Crystal & Space group & Case & Functional & Remark & Result \\
\hline
NiWO4 & I41/amd & (100) surface, from the bulk band edges & ML-r²SCAN & - & VBM depth below vacuum 7.88 eV \\
interface between Ni$_{3}$Sn$_{4}$ and InGaAs$_{2}$ (001) & - & - & ML-r2SCAN with HSE06 band edges & this method failed a lab check & Schottky barrier height for electrons 0.01 eV \\
TiSb$_{2}$O$_{7}$ & Cm, no. 8 & - & ML-r²SCAN & - & m$_{h}$* 2.66 mₑ \\
amorphous SiO2/HfO2 with an oxide layer of 75% Ce and 25% Te & - & - & ML-r²SCAN & a learned potential made the glass; this method failed a lab check; the HfO2 is largely crystalline & threshold voltage shift ΔV$_{th}$ -0.560 V \\
AgScP$_{2}$Se$_{6}$ & P$\bar{3}$1c, no. 163 & point defect V$_\text{Sc}$ & ML-r2SCAN with HSE06 band edges & further charges may be stable & (0/-1) thermodynamic transition level above the valence band edge 0.58 eV \\
Y$_{2}$BiO$_{2}$ (001) (I4/mmm)/Ca$_{4}$As$_{2}$O (001) (I4/mmm) & - & - & ML-r2SCAN+rVV10 & this method failed a lab check & separation work 1.10 J/m^2 \\
glassy germanium magnesium indium oxide (Ge$_{0.71}$Mg$_{0.18}$In$_{0.11}$O$_{1.765}$) & - & - & ML-r²SCAN & a learned potential made the glass & static relative permittivity 8.7 \\
AlPO4 & P6222 & (22-43) surface & an ML model of the study of adsorption in HSE06 (starting from r2SCAN's structures) & - & H$_{2}$O adsorption energy (HSE06) -1.56 eV \\
tantalum niobium antimonide (TaNb$_{6}$Sb) & Pm$\bar{3}$, no. 200 & - & ML-r²SCAN & - & formation energy -0.19 eV atom⁻¹ \\
NaCl (100) (Fm$\bar{3}$m) grown on BeAl$_{2}$O$_{4}$ (101) (Pnma) & - & - & ML-r2SCAN+rVV10 with HSE06 band edges & - & VBM of the film relative to the substrate -0.04 eV \\
rubidium gallium telluride (RbGaTe$_{2}$) & P6$_{3}$/mmc, no. 194 & - & ML-HSE06 & - & estimated VBM–CBM gap 0.79 eV \\
intermetallic YZrNiRu & P4mm, no. 99 & - & ML-r²SCAN & - & free-carrier plasma frequency 4.54 eV \\
Ti(0001) on SiO2(100) (rutile structure) & - & - & ML-r2SCAN+rVV10 & this method failed a lab check & ideal work of separation (W$_{sep}$) 1.82 J/m^2 \\
protactinium chromium boride (PaCr$_{2}$B$_{6}$) & Immm, no. 71 & - & ML-r²SCAN & - & electron-phonon resistivity at 300 K 24.0 μΩ cm \\
amorphous Ge38In31Pd21Zn10 oxide & - & - & ML-r2SCAN+rVV10 & a learned potential made the glass & dens. 5.62 g/cm3 \\
C$_{16}$H$_{6}$O$_{8}$Zn$_{2}$ & I222, no. 23 & - & ML-r2SCAN+rVV10 & - & shear elastic modulus 9.9 GPa \\